## CaRu(LaO3)2 (R-3)
ML-PBE0 results
ε(0): 27.2

## LiYMn3Si2O12 (P21/c)
ML-r2SCAN results
ε(0): 15.1

## Ca3O2F4 (P42/mnm)
ML-r²SCAN+U and HSE06 results
ε(0): 7.0

## BaSi(BO3)2 (R-3)
ML-r2SCAN results
ε(0): 9.7